{"formula": "MgMo4Rh5", "sg": "P4/mmm, No. 123", "case": "(203) surface plane", "xc": "ML-RPBE", "adsorption energy of HCOO by RPBE [eV]": -2.0}